Machine-learning estimates, not calculations

surrogate r²SCAN run on tetragonal zirconium oxide, Fe hopping between interstitial positions, neutral charge state finished: migration barrier = 1.36 eV
ML-predicted r²SCAN run on rutile titanium(IV) oxide, diffusion of the Fe(Ti)-V(Ti) complex, neutral charge state finished: migration barrier = 1.91 eV